Formula & Space group & System & Theory & Ionization energy [eV] \\
\hline
Ba2GeTe2S2 & P21/m & (100) surface, from the bulk band edges & ML-HSE06 & 5.07 \\
Cr1 F6 Zn1 (110) & I4/mmm & from the bulk band edges & ML-r²SCAN+U & 9.04 \\
Au1 In1 Te2 (001) & P-1 & from the bulk band edges & ML-r2SCAN & 5.15 \\
Cu1 Mg2 Sc1 Te4 (101) & I-42m & from the bulk band edges & ML-HSE06 & 6.04 \\
Ca1 O8 P2 Ti1 (001) & C2/m & from the bulk band edges & ML-r2SCAN & 5.35 \\
Cr1 Mn1 S4 Sc1 (110) & Imma & from the bulk band edges & ML-r2SCAN & 5.66 \\
Bi2O2Te & Amm2 & (001) surface, from the bulk band edges & ML-r2SCAN & 4.94 \\
ZnGeN₂ (zinc germanium nitride) & I-42d & (001) surface plane, from the bulk band edges & ML-HSE06 & 6.97 \\
SrMoO₄ (strontium molybdate) & P2/c & (001) surface plane, from the bulk band edges & ML-r²SCAN+U & 7.53 \\
Pd(SO4)2 & C2/m & (10-1) surface, from the bulk band edges & ML-HSE06 & 9.63 \\
B2 Bi1 Ga1 O6 (21-1) & C2 & from the bulk band edges & ML-r2SCAN & 7.87 \\
ordered Cd₀.₂Zn₀.₈Te₀.₈Se₀.₂ (010) & Imm2 & from the bulk band edges & ML-HSE06 & 5.68 \\
Al1 Bi2 Fe1 O6 (2-1-16) & R3 & from the bulk band edges & ML-HSE06 & 6.66 \\
K₂PdBr₆ (potassium hexabromopalladate(IV)) & Fm-3m & (110) surface plane, from the bulk band edges & ML-HSE06 & 7.37 \\
Ca16 Cu1 O48 Ti15 (1-12) & P-1 & from the bulk band edges & ML-HSE06 & 7.17 \\
BaPdF₆ (barium hexafluoropalladate) & R-3 & (0001) surface plane, from the bulk band edges & ML-r2SCAN & 9.07 \\
Be1 Cu1 K1 S1 Se3 Ti1 (100) & Ama2 & from the bulk band edges & ML-HSE06 & 4.87 \\
CaZr₄(PO₄)₆ (calcium zirconium phosphate) & R-3 & (0001) surface plane, from the bulk band edges & ML-r2SCAN & 8.15 \\
AgSc5S8 & F-43m & (110) surface, from the bulk band edges & ML-HSE06 & 6.43 \\
SiO₂ (silica) & I-42d & (101) surface plane, from the bulk band edges & ML-r2SCAN & 10.13 \\
Ba2Mg2As3 & C2/m & (010) surface, from the bulk band edges & ML-r2SCAN & 3.36 \\
Ca4 Hf1 N4 (110) & P2₁/c & from the bulk band edges & ML-r2SCAN & 2.87 \\
F6 Tc1 Zn1 (0001) & R-3 & from the bulk band edges & ML-HSE06 & 10.11 \\
As3 S6 Sc1 (10-10) & R-3 & from the bulk band edges & ML-HSE06 & 6.19 \\